Estimates for ideal, clean interfaces

Cmcm LaRh(010) on P63/mmc Zr(0001) / ML-predicted r2SCAN+rVV10 / ideal work of separation (W_sep): 2.56 J/m²